Q: What does ML-r2SCAN shifted to the HSE06 gap give for Cs$_{6}$CuNi$_{3}$Mo$_{2}$Se$_{12}$ (#8)?
A: The optical absorption coefficient for vertical transitions at a wavelength of 589 nm is 9 per μm.

Q: What does ML-r2SCAN+rVV10 shifted to the HSE06 gap give for SiAgGe$_{2}$H$_{39}$C$_{16}$O$_{6}$ (#15)?
A: The optical absorption coefficient for vertical transitions at a wavelength of 589 nm is 0 per μm.

Q: What does ML-r2SCAN+rVV10 shifted to the HSE06 gap give for SrMg$_{2}$S$_{3}$ (#164)?
A: The optical absorption coefficient for vertical transitions at a wavelength of 589 nm is 0 per μm.

Task: estimate the ML-r2SCAN shifted to the HSE06 gap result for Sr3(SeO3)2Cl2 (C2).
Answer: optical absorption coefficient for vertical transitions at a wavelength of 589 nm 0 per μm

Q: What does ML-r2SCAN shifted to the HSE06 gap give for AgPSe (#62)?
A: The optical absorption coefficient for vertical transitions at a wavelength of 589 nm is 13 per μm.

Task: estimate the ML-r2SCAN shifted to the HSE06 gap result for Ag$_{2}$Zr(BO$_{3}$)$_{2}$ (#12).
Answer: optical absorption coefficient for vertical transitions at a wavelength of 589 nm 0 per μm

Task: estimate the ML-r2SCAN shifted to the HSE06 gap+SOC result for C$_{7}$H$_{4}$Cl$_{2}$N$_{4}$ (#14).
Answer: optical absorption coefficient for vertical transitions at a wavelength of 589 nm 0 per μm

Task: estimate the ML-r2SCAN+rVV10 shifted to the HSE06 gap result for C7H9CdIN (C2/c).
Answer: optical absorption coefficient for vertical transitions at a wavelength of 589 nm 0 per μm